Learned estimates of DFT results for real and hypothetical materials (not calculations)

[ML-HSE06 + spin-orbit coupling] InGaSb (In content 50%)/InPSb (Sb content 18.75%) interface on a (110) InAs substrate (remark: this method failed a lab check): conduction band offset of the second layer with respect to the first layer = -0.55 eV